Estimates, from a fitted model

Columns: ML-estimated Debye characteristic temperature [kelvin]; ML-estimated thermal expansion coefficient [10⁻⁶/K]; ML-estimated thermal conductivity [W/(m K)]; ML-estimated melting point T_m [K]; ML-estimated bulk modulus K [GPa]
hexagonal YbOs₂ intermetallic [P6₃/mmc] = 230 9 11 2300 213
BaSn₆Ir₃ intermetallic = 230 11 4.3 1500 104
K₀.₁₇Sr₀.₈₃Fe₂As₂ (potassium strontium iron arsenide) = 270 17 2.6 1500 62
DyFe₄Cu₃Ge₃ (dysprosium iron copper germanide) = 350 14 9 1300 133
FH₄MoIO₆ = 250 26 1.0 530 25.6
POs₂ = 360 7.1 17 2100 318
Nb₆W₆Ir intermetallic = 350 5.8 31 2600 256
Sn₀.₉Ga₀.₁Te (tin gallium telluride) = 190 18 1.2 900 36.6
In4MoSe8 = 170 12 1.1 1100 31.1
YbGd₃S₆ (ytterbium gadolinium sulfide) = 270 12 1.4 1900 82
LiLu(WO₄)₂ = 330 10 3.1 1500 121
cubic ZrSbO [F4̄3m] = 320 11 13 1700 97
Lu₃Ni intermetallic = 180 13 2.2 1300 59
cubic MgRhSb (magnesium rhodium antimonide) [F4̄3m] = 300 12 34 1500 105
cubic Zn₀.₈₉Sn₀.₁₁S (zinc tin sulfide) [F4̄3m] = 320 7.4 3.2 1500 68
Cs₂Cr₂Ge₂Se₅S = 190 19 0.60 1000 26.7
tetragonal CdSn₀.₄Si₀.₆As₂ [I4̄2d] = 250 5.7 3.0 1100 68
cubic HS₂Si [Fm3̄m] = 230 19 5.1 470 12.5
CoAg₂O₂ (cobalt silver oxide) = 240 13 14 1300 128
Ag₆W₆C (silver tungsten carbide) = 280 9 19 1700 195
TlTe₂ (thallium telluride) = 130 20 0.69 660 23.9
Ca₂Ba₂CoAs₂O₂ = 250 15 1.4 1600 54
ZrGe₂Ga = 390 13 21 1300 103
TiV₁.₈Fe₀.₂ intermetallic = 390 9 12 1700 155